Estimates, from a fitted model

ML-estimated Debye temperature [K]
HfAlGe is 346
Rh₇AgY₇ is 260
Ba₀.₉₂Ni₄Sb₅.₉₄Sn₆.₀₆ (Im3̄) is 266
Mn₀.₉₅Ni₀.₀₅CuAs is 270
Ga₁₈Cr₂Ir₃ is 282
ordered InSe₀.₅S₀.₅ is 188
Ta₄LaB₄ is 454
Os₄LaGe₁₂ is 342
ZnIn0.98Ge0.02CuSe3 is 233
NdPbPd2 is 172
SmSi₂Os₂ is 325
FeNaP is 377
Ti₀.₉₂Zr₀.₀₈Se₂ is 231
SrGe₂Te₂ is 198
NbPbSe2 (P-6m2) is 164
Mg₃Bi₁.₄₉₂₅Sb₀.₄₉₇₅Te₀.₀₀₉₅Se₀.₀₀₀₅ is 182